- Mo(110)/1L-MoSSe (Se side down) contact: ML-r2SCAN+rVV10 unrelaxed interfacial cleavage energy 1.60 J/m²
- non-crystalline Fe<sub>0.78</sub>Hf<sub>0.16</sub>B<sub>0.06</sub>: ML-r2SCAN meta-GGA (remark: a learned potential made the glass) formation energy per atom 0.05 eV per atom